Surrogate-model predictions

[surrogate r2SCAN+rVV10] trigonal CaMg2Sb2(10-11) with an orthorhombic TaNi3(010) overlayer (remark: this method failed a lab check: work of separation): W_sep = 2.29 J/m²
[surrogate r2SCAN+rVV10] Fm-3m Pd(111) on Pm-3m PrCd(100): W_sep = 4.17 J/m²
[surrogate r2SCAN+rVV10] Pm-3m LaAlO3(110) on Fm-3m ScN(100): W_sep = 1.31 J/m²
[surrogate r2SCAN+rVV10] R3c ZnSnO3(11-20) on Immm Na2PtO2(001): W_sep = 1.49 J/m²
[surrogate r2SCAN+rVV10] interface between Bi(0001) and BaO(001) (remark: this method failed a lab check: a work of adhesion's change between two substrates): W_sep = 0.39 J/m²
[surrogate r2SCAN+rVV10] orthorhombic PdS2(001) with a monoclinic Ba2ZnO3(001) overlayer: W_sep = 0.6 J/m²
[surrogate r2SCAN+rVV10] Fm-3m ScSb(100) on I-42d CuAlTe2(110) (remark: this method failed a lab check: work of separation): W_sep = 0.69 J/m²
[surrogate r2SCAN+rVV10] Pm-3m ThRh3(100) on I4/m Ti4O5(001): W_sep = 3.78 J/m²
[surrogate r2SCAN+rVV10] cubic Mo3Ga(100) with a hexagonal ThNi2(10-10) overlayer: W_sep = 5.02 J/m²
[surrogate r2SCAN+rVV10] cubic TbHg(111) with a cubic Ag(111) overlayer: W_sep = 1.95 J/m²
[surrogate r2SCAN+rVV10] rhombohedral RbTmS2(0001) with a hexagonal InN(10-10) overlayer: W_sep = 0.38 J/m²
[surrogate r2SCAN+rVV10] cubic CsHgF3(100) with a tetragonal Zr9S2(001) overlayer (remark: this method failed a lab check: work of separation): W_sep = 5.47 J/m²
[surrogate r2SCAN+rVV10] cubic PaIr3(100) with an orthorhombic Ta3S2(010) overlayer: W_sep = 1.67 J/m²
[surrogate r2SCAN+rVV10] hexagonal Lu(10-11) with a cubic MgAg(110) overlayer: W_sep = 2.22 J/m²
[surrogate r2SCAN+rVV10] interface between Mg(0001) and NbSi2(11−21) (remark: this method has passed no lab check, and failed one on pairs that react): W_sep = 2 J/m²
[surrogate r2SCAN+rVV10] cubic GaAs(111)B with a rhombohedral NaHoS2(0001) overlayer: W_sep = 0.81 J/m²